Rough figures, taken from calculations and perturbed at random

{"compound": "fcc elemental silver", "system": "diffusion of the Sn_Ag-V_Ag complex", "method": "approximate r²SCAN", "migration barrier (in all three dimensions) [eV]": 0.6}
{"compound": "θ-aluminum oxide", "system": "arsenic interstitial migration, q = -1", "method": "approximate r²SCAN", "migration barrier (along [0 1 0]) [eV]": 0.4}
{"compound": "bixbyite indium(III) oxide", "system": "chromium interstitial migration, q = +3, unpaired electrons: 3", "method": "approximate HSE06", "remark": "r2SCAN's barrier changed by -0.30 eV from the smaller supercell to the larger, so it may not be converged in the cell's size", "migration barrier (in all three dimensions) [eV]": 1.17}
{"compound": "rock salt titanium mononitride", "system": "diffusion of the O_N-V_N complex", "method": "approximate r²SCAN", "migration barrier (in all three dimensions) [eV]": 3.32}
{"compound": "monoclinic zirconium dioxide", "system": "silicon interstitial migration, q = +4", "method": "approximate HSE06", "migration barrier (within the (1 0 0) plane) [eV]": 2.92}
{"compound": "fcc iridium", "system": "nitrogen interstitial migration", "method": "approximate r²SCAN", "migration barrier (in all three dimensions) [eV]": 2.24}
{"compound": "rhombohedral lithium tantalate", "system": "fluorine interstitial migration, q = +1", "method": "approximate r²SCAN", "remark": "The r2SCAN search in 80 sites also met a path whose top is at only about 2.2 eV; At the highest saddle the closed shell isn't the lowest electronic state", "migration barrier (in all three dimensions) [eV]": 2.6}
{"compound": "fcc gold", "system": "boron interstitial migration", "method": "approximate r²SCAN", "migration barrier (in all three dimensions) [eV]": 0.24}
{"compound": "4H-silicon carbide", "system": "phosphorus interstitial migration, q = -1", "method": "approximate r²SCAN", "migration barrier (within the (0 0 1) plane) [eV]": 1.35}
{"compound": "rock salt magnesia", "system": "silver interstitial migration, q = +1", "method": "approximate r²SCAN", "migration barrier (in all three dimensions) [eV]": 0.28}
{"compound": "zinc blende indium(III) phosphide", "system": "ruthenium interstitial migration, q = 0, unpaired electrons: 2", "method": "approximate r²SCAN", "migration barrier (in all three dimensions) [eV]": 0.64}
{"compound": "CaF2", "space_group": "Fm-3m", "system": "Be migration by the interstitial mechanism, fluorite-type, charge +2", "method": "approximate HSE06", "migration barrier (in all three dimensions) [eV]": 0.73}
{"compound": "zinc blende gallium antimonide", "system": "lanthanum interstitial migration, q = +3", "method": "approximate r²SCAN", "migration barrier (in all three dimensions) [eV]": 2.28}
{"compound": "ordered ferroelectric Hf0.5Zr0.5O2", "system": "antimony interstitial migration, q = +5", "method": "approximate r²SCAN", "remark": "The r2SCAN search in the smaller supercell gave a path whose top lies 0.3 eV above this path's highest saddle in that same cell; In r2SCAN the search met a form with two or more host atoms on other elements' sites, 2.4 eV under the path's top", "migration barrier (within the (0 1 0) plane) [eV]": 2.79}
{"compound": "wurtzite beryllia", "system": "magnesium interstitial migration, q = +2", "method": "approximate r²SCAN", "remark": "In r2SCAN a form with the displaced host atom further from the guest, or the host further rearranged, lies up to 0.2 eV below the lowest compact form", "migration barrier (within the (0 0 1) plane) [eV]": 1.25}
{"compound": "garnet Y3Al5O12", "system": "cobalt interstitial migration, q = +3, unpaired electrons: 4", "method": "approximate r²SCAN", "migration barrier (in all three dimensions) [eV]": 0.97}
{"compound": "NiSi2", "space_group": "Fm-3m", "system": "Co migration by the vacancy mechanism, fluorite-type, on Ni's site, paired with a vacancy of Ni", "method": "approximate r²SCAN", "remark": "The final single points moved r2SCAN's barrier by +0.30 eV, so it depends on the k-points, or on which electronic state a run finds; In r2SCAN the search met a form with two or more host atoms on other elements' sites, 2.0 eV under the path's top; The r2SCAN search in 96 sites also met a path whose top is at only about 3.0 eV", "migration barrier (in all three dimensions) [eV]": 4.17}
{"compound": "rhombohedral yttrium oxyfluoride", "system": "indium interstitial migration, q = +3", "method": "approximate r²SCAN", "remark": "r2SCAN's barrier changed by +0.36 eV from the smaller supercell to the larger, so it may not be converged in the cell's size; In r2SCAN the search met a form with two or more host atoms on other elements' sites, 3.2 eV under the path's top; The lowest form's or the saddle's largest moves, in the smaller cell and then in HSE06, add up to over 0.8 Å, so HSE06's value is less sure", "migration barrier (within the (0 0 1) plane) [eV]": 3.85}
{"compound": "BN", "space_group": "F-43m", "system": "Sb migration by the interstitial mechanism, zinc-blende, charge +3", "method": "approximate HSE06", "remark": "r2SCAN's barrier changed by -0.38 eV from the smaller supercell to the larger, so it may not be converged in the cell's size", "migration barrier (in all three dimensions) [eV]": 6.72}
{"compound": "zinc blende boron arsenide", "system": "tantalum interstitial migration, q = 0, unpaired electrons: 1", "method": "approximate HSE06", "migration barrier (in all three dimensions) [eV]": 3.35}
{"compound": "zinc blende gallium(III) phosphide", "system": "zinc interstitial migration, q = +2", "method": "approximate r²SCAN", "migration barrier (in all three dimensions) [eV]": 0.91}
{"compound": "CdTe", "space_group": "F-43m", "system": "Li migration by the vacancy mechanism, zinc-blende, on Cd's site, paired with a vacancy of Cd, charge -3", "method": "approximate r²SCAN", "remark": "The guest and the vacancy have formal charges of one sign, so they may repel, and be kept together only by the definition", "migration barrier (in all three dimensions) [eV]": 0.54}
{"compound": "ZrSiO4", "space_group": "I41/amd", "system": "S migration by the interstitial mechanism, zircon-type, charge -2", "method": "approximate HSE06", "remark": "In r2SCAN a form with the displaced host atom further from the guest, or the host further rearranged, lies up to 0.7 eV below the lowest compact form", "migration barrier (along [0 0 1]) [eV]": 0.82}
{"compound": "TaC", "space_group": "Fm-3m", "system": "Cr migration by the vacancy mechanism, rock-salt, on Ta's site, paired with a vacancy of Ta", "method": "approximate r²SCAN", "remark": "The lowest form has the vacancy as far from the guest as the definition allows, so they may repel, and be kept together only by the definition", "migration barrier (in all three dimensions) [eV]": 5.51}
{"compound": "monoclinic hafnia", "system": "zirconium interstitial migration, q = +4", "method": "approximate r²SCAN", "migration barrier (along [1 0 0]) [eV]": 2.63}
{"compound": "anatase titania", "system": "palladium interstitial migration, q = +2", "method": "approximate r²SCAN", "migration barrier (in all three dimensions) [eV]": 1.06}
{"compound": "SnO2", "space_group": "P42/mnm", "system": "Au migration by the interstitial mechanism, rutile, charge +3", "method": "approximate HSE06", "migration barrier (along [0 0 1]) [eV]": 0.72}
{"compound": "rhombohedral LAO", "system": "titanium interstitial migration, q = +4", "method": "approximate HSE06", "remark": "In r2SCAN a form with the displaced host atom further from the guest, or the host further rearranged, lies up to 0.3 eV below the lowest compact form", "migration barrier (in all three dimensions) [eV]": 1.81}
{"compound": "zinc blende ZnSe", "system": "iron interstitial migration, q = +1, unpaired electrons: 3", "method": "approximate r²SCAN", "remark": "The search reached its limit of time before it had tried every likely hop, so a lower path is likelier than usual", "migration barrier (in all three dimensions) [eV]": 0.9}
{"compound": "zircon-type hafnium orthosilicate", "system": "gallium interstitial migration, q = +1", "method": "approximate r²SCAN", "migration barrier (along [0 0 1]) [eV]": 0.4}
{"compound": "bulk 2H-tungsten diselenide", "system": "bromine interstitial migration, q = -1", "method": "approximate r²SCAN", "remark": "r2SCAN's barrier changed by -0.36 eV from the smaller supercell to the larger, so it may not be converged in the cell's size", "migration barrier (within the (0 0 1) plane) [eV]": 1.38}
{"compound": "zinc blende gallium(III) arsenide", "system": "phosphorus interstitial migration, q = -1", "method": "approximate HSE06", "migration barrier (in all three dimensions) [eV]": 1.14}